Estimates, from a fitted model

Columns: ML-estimated bulk modulus [GPa]; ML-estimated room-temperature thermal conductivity [W/(m K)]
LaCu (space group Pm-3m) | 49 23.3
Co3O | 170 13.6
Zn2In | 63 88
YNdO3 | 150 2.53
Hf0.2Pt0.8 | 250 22.3
Mn4V2O9 | 110 2.88
YPd3C | 150 8.9
Ba1.94LiMg0.06AlSi2 | 40 1.42
Cr0.97Mo0.03OCl | 29 9.3
Sm3Ga3Ge1.84Si0.16As | 78 6.7
BaCl2F8 | 15 0.77
La0.57Gd0.43 | 30 7.0
Au2Mg (space group C2/c) | 110 117
Ir5Si4 | 250 25.5
Fe0.52Mg1.48GeO4 | 140 3.66
calcium monohydride (space group Fm-3m) | 37 65
SnCoO3 | 180 8.4
Ca0.98Sr0.02CO3 | 70 1.92
Fe4Sb2O9 | 160 5.2
Cs4Mn2CdSe5 | 21 0.62
Mg3Mn2N (space group P4132) | 80 5.7
Ge3As4 | 47 5.1
NbO2Cl | 35 3.77
TiTl2Se15 (space group Cc) | 20 0.435
Y2Hf4N6C | 220 13.8
TmO12 | 18 1.37
SmZnO3 | 160 3.38
LaFe4Ge12 | 110 3.88
CaScGaS4 | 55 1.90
La3Nb2S2N5 | 130 2.70
Mn3Te4 | 29 1.99
manganese disilicide | 150 10.3